These calculated values have been blurred a little, so none is exact.

Within approximate r2SCAN with hybrid band edges, the conduction band discontinuity (barrier for electrons) for an amorphous B0.6La0.4O0.91N0.39/1L-WSe2 stack (remark: a learned potential made the glass; this method failed its lab check) comes to 1.9 eV.
The Schottky barrier height for electrons obtained with approximate r2SCAN with HSE06 band edges for TaRu on SiGe(001) (remark: this method failed its lab check) is about 0.59 eV.
Applied to the IrO2(110)/1L-h-BN junction, approximate r2SCAN+rVV10 with HSE06 band edges gives the Schottky barrier height for electrons as about 4.05 eV.
As for an amorphous Ta0.7Mg0.3O2.05/GaN stack (remark: a learned potential made the glass; this method failed a lab check: barrier for electrons), the conduction band discontinuity (barrier for electrons) with approximate r2SCAN with hybrid band edges comes out at about 1.59 eV.
If you need the Schottky barrier height for electrons for Si(111) with a ScSi overlayer, with Se segregation (remark: this method failed its lab check), approximate r2SCAN with HSE06 band edges gives about 0.23 eV.
We consider Ta5Si3 on InGaP2(001) (remark: this method failed its lab check), for which the approximate r2SCAN with HSE06 band edges Schottky barrier height for electrons is about 0.69 eV.
The approximate r2SCAN with HSE06 band edges value of the Schottky barrier height for electrons for AlN(10-10) with a ScH2 overlayer (remark: this method failed its lab check) is about 2.28 eV.
For a system consisting of HfRh3 on AlGaN2(0001) (remark: this method failed its lab check), the approximate r2SCAN with HSE06 band edges Schottky barrier height for electrons is 2.27 eV.
For an amorphous B0.9Y0.1O1.5/GaN stack (remark: a learned potential made the glass; this method failed a lab check: barrier for electrons), approximate r2SCAN with hybrid band edges gives the conduction band discontinuity (barrier for electrons) as 4.0 eV.
Method: approximate r2SCAN+rVV10 with HSE06 band edges; property: Schottky barrier height for electrons; structure: a film of FePd(100) (P4/mmm) on Li3N(10-10) (P6/mmm) (remark: this method failed a lab check: a barrier's change between two metals on one substrate); value: about -0.14 eV.
This section concerns InAlAs2(001) with a ZrNi overlayer (remark: this method failed its lab check), whose Schottky barrier height for electrons in approximate r2SCAN with HSE06 band edges is about 0.57 eV.
With approximate r2SCAN with HSE06 band edges, the Schottky barrier height for electrons for CdZnTe2(001) with a Tb overlayer (remark: this method failed a lab check: a barrier's change between two contacts on one III–V crystal; this method failed a lab check: a barrier's change between two nitrides or other such compounds on Si or Ge; 4f levels left out) is 0.15 eV.
Turning to GaN(000-1) with a ScZn overlayer (remark: this method failed its lab check), the approximate r2SCAN with HSE06 band edges Schottky barrier height for electrons amounts to about 0.16 eV.
Based on approximate r2SCAN+rVV10 with HSE06 band edges, the Schottky barrier height for electrons for a film of MoO2(100) (P4_2/mnm) on CaGa2As2(10-14) (R-3m) (remark: this method failed a lab check: a barrier's change between two metals on one substrate) is estimated at about 1.14 eV.
The entry for a film of PdSb2(100) (Pa-3) on Ca2GeO4(101) (Pnma) (remark: this method failed a lab check: a barrier's change between two metals on one substrate) records the approximate r2SCAN+rVV10 with HSE06 band edges Schottky barrier height for electrons as about 2.01 eV.
